These calculated values have been blurred a little, so none is exact.

The table lists the approximate hybrid DFT (HSE06) binding energy (positive if they attract) (In_Hf(+1) + Zr_Hf(0) → In_Hf–Zr_Hf(+1)) for In on Hf's site next to Zr on Hf's site in monoclinic HfO2 (P21/c) (remark: the host may rearrange around In_Hf(+1)) as about 0.1 eV.
Within approximate r²SCAN+rVV10 with HSE06 band edges, the hole barrier from the lower sheet into the upper for the 2D heterostructure MoxW1−xS2 (x = 0.75)/MoSi2N4 (remark: this method failed a lab check: barrier for holes) comes to 0.24 eV.
If you need the migration barrier (along [0 0 1]) for Ti migration by the interstitial mechanism in GeO2 (P3121, α-quartz, charge +4), approximate DFT (r2SCAN) gives about 0.93 eV.
The approximate HSE06+SOC value of the hole barrier from the first layer into the second for the InAs1−xSbx (x = 0.0625)/InxGa1−xSb (x = 0.1875) heterojunction, (001) orientation, at the in-plane lattice constant of InAs0.9375Sb0.0625 is about -0.63 eV.
Approximate hybrid DFT (HSE06) predicts the partition energy (inside In0.5Al0.5As less inside In0.5Ga0.5As) for the O-on-As substitutional defect at the interface of In0.5Al0.5As on (001)-oriented In0.5Ga0.5As (sheet concentration of 1.44×10¹⁴ atoms/cm²) to be about -1.0 eV.
For the (Cl_O + Zn_Ga) complex in beta-Ga2O3, the binding energy (positive if they attract) (Cl_O(+1) + Zn_Ga(-1) → Cl_O–Zn_Ga(0)) expected from approximate PBE0 is 0.77 eV.
Approximate DFT (r2SCAN) | vacancy-mediated Mg diffusion on the Ag sublattice in cubic Ag (No. 225, fcc) | vacancy formation energy | about 0.81 eV
For Pd_i diffusion in tetragonal O4 Si1 Zr1 (No. 141, zircon-type, q=+2), the approximate DFT (r2SCAN) upper bound on the migration barrier (in all three dimensions) is 2.66 eV.
Based on approximate r²SCAN+rVV10 with HSE06 band edges, the valence offset (film less substrate) for cubic HfO2(110) covered by tetragonal GeO2(110) is estimated at about 0.20 eV.
According to approximate DFT (r2SCAN), the segregation energy at the deepest site for the Se impurity in Au at T = 850 K equals about -0.5 eV.
